Surrogate-model predictions

compound & space group & system & theory & remark & result \\
\hline
gallium monoarsenide & - & sulfur on the arsenic site complexed with tungsten on the gallium site & ML-HSE06 & - & binding energy of the complex for S_{As}^• + W_{Ga}^• -> (S_{As}–W_{Ga})^•• (energy cost of separating the pair) 0.01 eV \\
bixbyite diindium trioxide & - & chlorine on the oxygen site complexed with tungsten on the indium site & ML-predicted HSE06 & - & binding energy of the complex for E_F at the CBM (energy cost of separating the pair) -0.73 eV \\
ferroelectric orthorhombic hafnium(IV) oxide & - & lutetium on the hafnium site complexed with sulfur on the oxygen site & ML-predicted HSE06 & - & binding energy of the complex for Lu_{Hf}′ + S_{O}^× -> (Lu_{Hf}–S_{O})′ (energy cost of separating the pair) 0.08 eV \\
zinc monoxide & - & rhenium interstitial migration, 1+ charge state & ML-estimated r2SCAN & - & migration barrier 1.4 eV \\
4H-carborundum & P63mc, #186 & phosphorus on the carbon site complexed with sulfur on the silicon site & surrogate HSE06 & - & binding energy of the complex for P_{C}^• + S_{Si}^× + e⁻ -> (P_{C}–S_{Si})^× (energy cost of separating the pair) 1.12 eV \\
θ-aluminum(III) oxide & C2/m, #12 & indium on the aluminum site complexed with interstitial hydrogen & surrogate HSE06 & - & binding energy of the complex for In_{Al}^× + H_{i}^• -> (In_{Al}–H_{i})^• (energy cost of separating the pair) 0.08 eV \\
aluminium nitride & - & strontium on the aluminum site complexed with strontium on the aluminum site & ML-HSE06 & shallow levels aren't counted & (0/-1) defect level above the top of the valence band 1.32 eV \\
gallium(III) antimonide & - & chlorine on the antimony site complexed with interstitial hydrogen & ML-HSE06 & - & binding energy of the complex for Cl_{Sb}^× + H_{i}^• -> (Cl_{Sb}–H_{i})^• (energy cost of separating the pair) 1.41 eV \\
monoclinic zirconium(IV) oxide & - & niobium on the zirconium site complexed with tin on the zirconium site & surrogate HSE06 & shallow levels aren't counted & (+1/0) defect level below the bottom of the conduction band 1.35 eV \\
elemental silicon & - & substitutional iron atom complexed with a substitutional strontium atom & ML-HSE06 & - & binding energy of the complex for Fe_{Si}^× + Sr_{Si}^• -> (Fe_{Si}–Sr_{Si})^• (energy cost of separating the pair) 1.19 eV \\
indium gallium zinc oxide & P2/m, #10 & lutetium on the indium site complexed with an oxygen-on-indium antisite, alloy with ordered site occupancy & surrogate HSE06 & shallow levels aren't counted & (+1/0) defect level above the top of the valence band 1.88 eV \\
zinc-blende SiGe & F-43m & N on Ge's site next to a vacancy of Si, an ordered alloy & ML-estimated HSE06 & - & binding energy of the complex for neutral pair from neutral constituents (energy cost of separating the pair) 1.7 eV \\
zinc telluride & - & arsenic on the zinc site complexed with interstitial carbon & ML-estimated HSE06 & shallow levels aren't counted & (+1/0) defect level above the top of the valence band 0.92 eV \\
zinc-blende boron nitride & - & ruthenium interstitial migration, neutral charge state & estimated r2SCAN & - & migration barrier 1.71 eV \\
bromellite (beryllium monoxide) & - & selenium on the oxygen site complexed with interstitial cobalt & ML-HSE06 & - & binding energy of the complex for E_F at the CBM (energy cost of separating the pair) 0.35 eV \\
Si2N2O & Cmc21 & P on N's site next to Ta on Si's site & estimated HSE06 & shallow levels aren't counted & (-1/-3) defect level above the top of the valence band 6.42 eV \\
zinc-blende boron monoarsenide & - & manganese interstitial migration, 1+ charge state & ML-predicted r2SCAN & - & migration barrier 1.71 eV \\
monoclinic gallium sesquioxide & - & calcium on the gallium site complexed with silicon on the gallium site & ML-predicted HSE06 & shallow levels aren't counted & (+1/0) defect level below the bottom of the conduction band 3.65 eV \\
α-tin(II) oxide & - & germanium on the tin site complexed with interstitial carbon & ML-HSE06 & - & binding energy of the complex for Ge_{Sn}^× + C_{i}^× -> (Ge_{Sn}–C_{i})^× (energy cost of separating the pair) 0.43 eV \\
aluminium arsenide & - & boron interstitial migration, 3+ charge state & ML-predicted r2SCAN & - & migration barrier 0.89 eV \\
wurtzite GaN & P63mc & As on Ga's site next to Mo on Ga's site & ML-predicted HSE06 & - & binding energy of the complex for As_{Ga}^•• + Mo_{Ga}^••• -> (As_{Ga}–Mo_{Ga})^••••• (energy cost of separating the pair) -2.46 eV \\
rutile tin(IV) oxide & - & tungsten interstitial migration, 4+ charge state & ML-predicted r2SCAN & - & migration barrier 1.38 eV \\
α-quartz germanium(IV) oxide & P3121, #152 & sulfur on the oxygen site complexed with interstitial nickel & ML-predicted HSE06 & shallow levels aren't counted & (+1/0) defect level above the top of the valence band 2.9 eV \\
quartz (silicon(IV) oxide) & P3221, #154 & nitrogen on the oxygen site complexed with sodium on the silicon site & ML-estimated HSE06 & shallow levels aren't counted & (+2/+1) defect level above the top of the valence band 1.68 eV \\
ordered Hf0.5Zr0.5O2 & Pc, #7 & beryllium on the hafnium site complexed with titanium on the zirconium site, alloy with ordered site occupancy & ML-estimated HSE06 & shallow levels aren't counted & (0/-1) defect level below the bottom of the conduction band 4.27 eV \\
hafnon (hafnium(IV) silicate) & - & beryllium on the silicon site complexed with sulfur on the oxygen site & estimated HSE06 & - & binding energy of the complex for E_F at the VBM (energy cost of separating the pair) 4.85 eV \\
MgO & Fm-3m & F on O's site next to Fe on Mg's site & ML-predicted HSE06 & - & binding energy of the complex for F_{O}^• + Fe_{Mg}′ -> (F_{O}–Fe_{Mg})^× (energy cost of separating the pair) 0.83 eV \\
2H-MoS2 & P63/mmc & Nb on Mo's site next to W on Mo's site & ML-predicted HSE06 & - & binding energy of the complex for neutral pair from neutral constituents (energy cost of separating the pair) -0.13 eV \\